Predictions of a model fitted to DFT for real and hypothetical materials (not first-principles results).

Within ML-HSE06, Zr2GeO6 [P-1] is found to have an electronic permittivity of 3.93.
Within ML-r2SCAN, Hf$_2$In$_3$RuO$_{11}$ (hafnium indium ruthenium oxide) [C2/c, No. 15] is found to have an electronic permittivity of 6.01.
Bi3FeO7 [P21] was studied in ML-HSE06, where its electronic permittivity equals 6.64.
KCsTiF$_6$ (potassium cesium titanium fluoride) [P2$_1$/m, No. 11] was studied in ML-r2SCAN, where its electronic permittivity by r2SCAN equals 2.20.
Mg2PSe [Cm] was studied in ML-r²SCANh, where its electronic permittivity equals 5.67.
MnFeS2 [P-4m2] was studied in ML-HSE06, where its electronic permittivity equals 6.44.
Bi$_3$ScO$_6$ (bismuth scandium oxide) [R-3, No. 148] was studied in ML-r2SCAN, where its electronic permittivity equals 5.44.
Within ML-r²SCAN+U+rVV10 and HSE06, Ag$_2$MnCl$_5$·H$_2$O [Cmcm, No. 63] is found to have an electronic permittivity of 4.34.
Cu$_2$InGaSe$_4$ (copper indium gallium selenide) [I-4, No. 82] was studied in ML-r2SCAN, where its electronic permittivity equals 10.3.
Within ML-HSE06, TiNb3O8 [P1] is found to have an electronic permittivity of 7.90.
BaZn$_2$P$_2$ (barium zinc phosphide) [P-3m1, No. 164] was studied in ML-r2SCAN, where its electronic permittivity equals 10.5.
Na$_2$BaO$_2$ (sodium barium oxide) [P-3m1, No. 164] was studied in ML-r2SCAN, where its electronic permittivity equals 3.35.
Within ML-HSE06, SrMg$_2$Nb$_2$O$_8$ [P-3, No. 147] is found to have an electronic permittivity of 2.74.
clinopyroxene CoCaSi$_2$O$_6$ was studied in ML-r²SCAN+U and HSE06, where its electronic permittivity equals 3.04.
Within ML-r2SCAN, In$_{20}$La$_{12}$O$_{47}$Se [P1, No. 1] is found to have an electronic permittivity by r2SCAN of 4.52.
Within ML-r2SCAN, RbDyZnTe$_3$ (rubidium dysprosium zinc telluride) [Cmcm, No. 63] is found to have an electronic permittivity by r2SCAN of 6.13.
Zn4FeTe4S [I-4] was studied in ML-HSE06, where its electronic permittivity equals 7.22.
Within ML-HSE06, KLiHgO$_2$ (potassium lithium mercury oxide) [P3$_2$, No. 145] is found to have an electronic permittivity of 3.31.
Within ML-r²SCAN+U+rVV10 and HSE06, CaBaFr$_4$I$_4$Br$_4$ [P-1, No. 2] is found to have an electronic permittivity of 2.93.
orthorhombic Mn$_2$GdO$_5$ was studied in ML-r²SCAN+U and HSE06, where its electronic permittivity equals 5.29.
Within ML-r2SCAN, Sr$_2$RhH$_7$ (strontium rhodium hydride) [C2/c, No. 15] is found to have an electronic permittivity by r2SCAN of 4.24.
Within ML-r2SCAN, TaHfBaRbO$_6$ [P4/nmm, No. 129] is found to have an electronic permittivity by r2SCAN of 4.50.
Within ML-HSE06, P2O5 [Pmma] is found to have an electronic permittivity of 2.52.
ordered In$_{0.5}$Ga$_{0.5}$Se [R-3c, No. 167] was studied in ML-r2SCAN, where its electronic permittivity by r2SCAN equals 7.91.
AgGaSnS4 [Amm2] was studied in ML-r2SCAN, where its electronic permittivity equals 5.92.
NiCr$_3$Ge$_2$O$_9$ [Pnma, No. 62] was studied in ML-HSE06, where its electronic permittivity equals 4.07.
Within ML-HSE06, magnesium hydroxide chloride [P6$_3$mc, No. 186] is found to have an electronic permittivity of 2.65.
Rb$_3$CoO$_2$ (rubidium cobalt oxide) [Pnma, No. 62] was studied in ML-HSE06, where its electronic permittivity equals 3.19.
Within ML-r2SCAN, BaSiB$_2$S$_6$ [P1, No. 1] is found to have an electronic permittivity of 5.47.
Within ML-HSE06, BaNaSbS$_3$ [P2$_1$/c, No. 14] is found to have an electronic permittivity of 5.06.
SrMg$_2$I$_6$ (strontium magnesium iodide) [P-31m, No. 162] was studied in ML-r2SCAN, where its electronic permittivity by r2SCAN equals 3.75.
Within ML-r2SCAN, MgBa$_2$SeO$_6$ [Fm-3m, No. 225] is found to have an electronic permittivity of 4.01.